Estimates, from a fitted model

Each compound, then its ML-estimated atomic volume [Å³]
GaSrKO3: 16.4
Sc0.99Y0.01N: 11.3
PdLa4Si: 30
AuNbPt2: 15.7
Sr2La2Ti3O10: 12.9
Co2LiSrO4: 11.5
Hf6H2O13: 11.0
Sn2Pd5: 16.2
ScK2H2OF5 (C2/c, no. 15): 13.6
GdSbRh (P-62m): 21
Fe3K3As4H2O17: 13.3
TmH3C3Cl6O27: 13.6
Rh3BaO6: 12.5
Bi2Y: 29
K6Cd3B4O12: 14.7
BeCaSb2 (Pnma, no. 62): 24
YNaH2S2O9: 12.0
Mn0.04Cr3.96Fe3P6O24: 11.0
CsSiBiSe4 (P2_1/c, no. 14): 31
Cu7La8O22: 11.7
NdH4Te6N2O7: 17.1
Te3AsCBrNF6: 20
Ni2Ga4Na: 15.7
BaSr2P2H2O9: 12.8
ZnK2Ge2O6: 15.2
AuLiK2Cl6: 26
IrAlLi2: 13.4
AgSrH5N2F4: 10.7
CaH16Li2N6O8P2: 9.0
Pr2Nd5H7C4O14: 12.2
CClF3Y: 17.4
V2F4S13: 20